Properties predicted by machine learning for materials that may not exist (not calculations).

With ML-DFT-r2SCAN, we obtain for Sr2Mg2Ga3 (space group #63) a modulus of rigidity of 26.9 GPa.
With ML-PBEsol + SOC, we obtain for HfBeGa (space group P-6m2) a ρ(300 K) of 17.8 uOhm cm.